These calculated values have been blurred a little, so none is exact

{"compound": "wurtzite AlN", "system": "extra N atom between lattice sites with interstitial N as its nearest neighbour", "method": "approximate HSE06", "binding energy of the -2 complex [eV]": -0.04}
{"compound": "bixbyite Sc2O3", "system": "Zr_Sc-Zr_Sc pair", "method": "approximate HSE06", "binding energy of the complex formed via Zr_Sc(+1) + Zr_Sc(+1) → Zr_Sc–Zr_Sc(+2) [eV]": -0.09}